Properties predicted by machine learning for possibly hypothetical materials.

crystal	functional	remark	WF_eff [eV]
a-Al2O3–largely disordered LuZn interface	ML-DFT (r2SCAN)	a learned potential made the glass; this method failed a lab check	3.41
a-HfO2–crystalline TaWN2 interface	ML-DFT (r2SCAN)	a learned potential made the glass; this method failed a lab check	4.60
a-Al2O3–Mo3Ti interface	ML-DFT (r2SCAN)	a learned potential made the glass; this method failed a lab check	3.91
a-Al2O3–largely disordered IrSc interface	ML-DFT (r2SCAN)	a learned potential made the glass; this method failed a lab check	3.66
a-Al2O3–Y3Pt interface, interfacial oxygen 7 nm⁻²	ML-DFT (r2SCAN)	a learned potential made the glass; this method failed a lab check	3.22
a-ZrO2–Sc3Mn interface, interfacial oxygen 7 nm⁻²	ML-DFT (r2SCAN)	a learned potential made the glass; this method failed a lab check	3.50
a-HfO2–HfCo interface	ML-DFT (r2SCAN)	a learned potential made the glass; this method failed a lab check	3.63
a-SiO2–Zn3Mo interface	ML-DFT (r2SCAN)	a learned potential made the glass; this method failed a lab check	3.98
a-ZrO2–W3Nb interface	ML-DFT (r2SCAN)	a learned potential made the glass; this method failed a lab check	3.97
a-Al2O3–crystalline W3Cr interface	ML-DFT (r2SCAN)	a learned potential made the glass; this method failed a lab check	4.34
largely disordered MoZr on amorphous HfO2	ML-DFT (r2SCAN)	a learned potential made the glass; this method failed a lab check	3.62
a-HfO2–crystalline MoAlC2 interface, interfacial oxygen 4.5 nm⁻²	ML-DFT (r2SCAN)	a learned potential made the glass; this method failed a lab check	4.02